Estimated by a model fitted to DFT

According to surrogate r2SCAN+rVV10, the Sb$_2$S$_3$(100)/AgAlS$_2$(101) interface has a W$_{sep}$ of 0.27 J/m².
At the surrogate r2SCAN+rVV10 level, Ir(001) on ZnAl2O4(001) (spinel structure) (remark: this method failed a lab check: a work of adhesion's change between two substrates) shows a W$_{sep}$ of 1.24 J/m².
According to surrogate r2SCAN+rVV10, the SiC(110) [F$\bar{4}$3m]/MgTe(10$\bar{1}$0) interface has a W$_{sep}$ of 1.11 J/m².
According to surrogate r2SCAN+rVV10, Fm-3m LiBr(110) on Fm-3m K2Se(111) has a W$_{sep}$ of 0.19 J/m².
According to surrogate r2SCAN+rVV10, Pm-3m Ni3Si(111) on R-3m Sb(01-15) has a W$_{sep}$ of 1.82 J/m².
According to surrogate r2SCAN+rVV10, the NdPO$_4$(010)/Ga$_2$Se$_3$(010) interface has a W$_{sep}$ of 0.48 J/m².
At the surrogate r2SCAN+rVV10 level, the Rh(110)/tetragonal BaTiO$_3$(210) interface (remark: this method failed a lab check: work of separation) shows a W$_{sep}$ of 1.92 J/m².
According to surrogate r2SCAN+rVV10, the ScSi(001)/SiTe$_2$(10$\bar{1}$0) interface has a W$_{sep}$ of 1.52 J/m².
According to surrogate r2SCAN+rVV10, the MgPd(111)/WC(10$\bar{1}$1) interface has a W$_{sep}$ of 3.33 J/m².
According to surrogate r2SCAN+rVV10, the Ni$_3$Sn$_4$(20$\bar{1}$)/MnAs(10$\bar{1}$0) interface has a W$_{sep}$ of 1.69 J/m².
According to surrogate r2SCAN+rVV10, the Ir$_2$Si(100)/Rh(110) interface has a W$_{sep}$ of 5.09 J/m².
According to surrogate r2SCAN+rVV10, Fm-3m PbSe(100) on I-42m Cu2CdSnTe4(001) has a W$_{sep}$ of 0.48 J/m².
According to surrogate r2SCAN+rVV10, Fm-3m HgPo(110) on Fm-3m TaN(100) has a W$_{sep}$ of 1.59 J/m².
At the surrogate r2SCAN+rVV10 level, the RuAl(111)/NdCuS$_2$(001) interface (remark: this method failed a lab check: work of separation) shows a W$_{sep}$ of 2.49 J/m².
At the surrogate r2SCAN+rVV10 level, the NbPd$_3$(001)/NiGe(001) interface shows a W$_{sep}$ of 3.52 J/m².
At the surrogate r2SCAN+rVV10 level, the Ir(110)/Cs$_2$PbCl$_6$(110) interface (remark: this method failed a lab check: work of separation) shows a W$_{sep}$ of 1.41 J/m².
According to surrogate r2SCAN+rVV10, a film of AgMg(110) on Ti-terminated Ti$_3$SiC$_2$(0001) (remark: this method has passed no lab check, and failed one on pairs that react) has a W$_{sep}$ of 3.04 J/m².
At the surrogate r2SCAN+rVV10 level, Pm-3m SrHg(111) on P63/mmc Ho(0001) shows a W$_{sep}$ of 1.96 J/m².
According to surrogate r2SCAN+rVV10, the ZrSi$_2$(010)/NdSe(100) interface has a W$_{sep}$ of 2.19 J/m².
According to surrogate r2SCAN+rVV10, the K(100)/tetragonal YSi$_2$(001) interface has a W$_{sep}$ of 1.1 J/m².
At the surrogate r2SCAN+rVV10 level, the Ag$_2$SO$_4$(011)/ilmenite-type CaSnO$_3$(10$\bar{1}$4) interface shows a W$_{sep}$ of 1.22 J/m².
According to surrogate r2SCAN+rVV10, the ZrPtGe(001)/Dy$_2$O$_2$Te(101) interface (remark: this method failed a lab check: work of separation) has a W$_{sep}$ of 1.71 J/m².
At the surrogate r2SCAN+rVV10 level, the BiCuS$_2$(001)/SnS(100) interface shows a W$_{sep}$ of 0.37 J/m².
At the surrogate r2SCAN+rVV10 level, the LaRu$_2$(100)/ZrMo$_2$(100) interface shows a W$_{sep}$ of 5.28 J/m².